Output of a DFT surrogate for possibly hypothetical materials:

ML-r2SCAN+rVV10 predicts that SrI2 (Pnma) (at 300 K) has a κ_lat without phonon-isotope scattering of 0.8 W/(m K).
ML-r2SCAN+rVV10 gives Si₆H₈AgBF₄N₄ (P1̄) a mh of 2.0 m_0.
ML-r²SCAN predicts that dilute-limit Bi incorporation in fcc Zn has a solution energy E_sol (elemental solute reference) of 1.5 eV.
ML-G0W0 with spin-orbit coupling predicts that K₄RbCsP₂ (R3̄m) has a predicted Eg of 1.4 eV.
ML-r²SCAN gives the (001) surface of ZnVMg₃SO₅ (Cmm2) (from the bulk band edges) an ionization potential (IP) of 4.6 eV.
ML-r²SCAN gives the (201̄) surface of CoScTe (C2/m) a specific surface energy of 0.6 J/m^2.
ML-r2SCAN with HSE06's shift predicts that amorphous W₄₄As₂₈Se₂₈ (remark: a learned potential made the glass; this method failed a lab check) has a predicted Tauc optical gap of 2.0 eV.
ML-r2SCAN+rVV10 gives Cs2TcO3F3 (P21/m) (remark: without LO-TO splitting) a highest phonon wavenumber at q = 0 (without LO–TO splitting) of 997 cm-1.
ML-r2SCAN+rVV10 with HSE06 band edges predicts that orthorhombic Rb₂PtS₂ (011) covered by fcc Pd (111) (remark: this method failed a lab check) has an n-type Schottky barrier height of 1.1 eV.
ML-r2SCAN+rVV10 predicts that amorphous Zr50Si40Ba10 oxynitride with 20% N (remark: a learned potential made the glass) has a ΔE_form of -2.9 eV atom⁻¹.
ML-r2SCAN+rVV10 predicts that CeLaRb₂SiSe₅ (P2/m) has a static k value of 12.
ML-r2SCAN+U+rVV10 on a learned potential's paths predicts that O vacancy hopping in NiO₂ (P3̄m1) (ion charge: -2, path: the easiest) has an E_mig of 2.6 eV.
ML-r2SCAN with HSE06 band edges predicts that a F dopant on an O site (F_O) in WCu₂O₄ (P1̄) (in the growth that favours it most) (remark: further charges may be stable) has an energy of defect formation with the Fermi level at the gap centre of 1.2 eV.
ML-r²SCAN gives amorphous Y₅₃Fe₄₇ (remark: a learned potential made the glass; the modulus is about 15% above a fully relaxed glass's) a Young's modulus E of 48 GPa.
ML-r2SCAN with HSE06 band edges predicts that a S antisite on the In site (S_In) in orthorhombic InAgS₂ (in the growth that favours it most) (remark: further charges may be stable) has an energy of defect formation with the Fermi level at the gap centre of 2.1 eV.
ML-r2SCAN+rVV10 gives amorphous 84.4SiO₂–15.6In₂O₃ (mol%) (remark: a learned potential made the glass) a mass density of 3.3 g/cm³.
ML-DD-RSH-CAM predicts that a Co dopant on a Sc site (Co_Sc) in ScBO₃ (R3̄c) (remark: further charges may be stable) has an acceptor ionization energy (0/-) of 3.2 eV.
ML-r²SCAN gives AgBaSeF (P4/nmm) an ε∞ (r2SCAN) of 5.1.
ML-r²SCAN gives CuFe₁₀V₅Ti₄Y₂ (Pmm2) a ΔHf of -0.1 eV atom⁻¹.
ML-r2SCAN+rVV10 predicts that the (001) surface of CsWMoO6Br (P1) has a specific surface energy of 0.2 J/m^2.
ML-r2SCAN+rVV10 gives amorphous 58Ta₂O₅–25Bi₂O₃–17Nb₂O₅ (mol%) (remark: a learned potential made the glass) a ΔE_form of -2.7 eV atom⁻¹.
ML-r2SCAN+rVV10 gives CoSi₂ (111)/1L ZrNCl an unrelaxed W_sep of 0.3 J/m^2.
ML-r2SCAN+rVV10 gives Zn₃MgO₄ (Pm3̄m) a mh of 1.0 m_0.
ML-r2SCAN+D3 gives amorphous As₃₀S₁₃Ta₁₀Se₄₇ (remark: a learned potential made the glass) an energy of formation per atom of -0.2 eV atom⁻¹.
ML-HSE gives the (011) surface of Nb₂CaO₄ (Pbcm) (from the bulk band edges) an ionization potential (IP) of 3.6 eV.
ML-r²SCAN gives MnSr₂O (C2) a predicted Eg of 0.0 eV.
ML-HSE06+SOC predicts that GaAs0.375Sb0.625/In0.625Al0.125Ga0.25As0.6875Sb0.3125 on InSb(110) (remark: this method failed a lab check) has a CBO (second layer − the first layer) of 0.0 eV.
ML-r2SCAN on a learned potential's paths gives Mg migration by the vacancy mechanism in MgPt (R-3m) (path: the easiest) an E_mig of 0.8 eV.
ML-r²SCAN gives a neutral O-site vacancy (V_O) in CaSr₂SO₆ (P2₁/c) (O-rich) a formation energy E_f of 4.2 eV.
ML-r2SCAN+rVV10 with HSE06 band edges gives Ni (100)/1L GaSe (remark: this method failed a lab check) an n-type Schottky barrier height of 0.9 eV.
ML-r2SCAN+rVV10 gives amorphous 81.7TiO₂–13.6WO₃–4.7Al₂O₃ (mol%) (remark: a learned potential made the glass) a ΔE_form of -3.1 eV atom⁻¹.
ML-r2SCAN+rVV10 with HSE06 band edges predicts that Bi (011̄2)/1L WS₂ (remark: this method failed a lab check) has an n-type Schottky barrier height of 0.5 eV.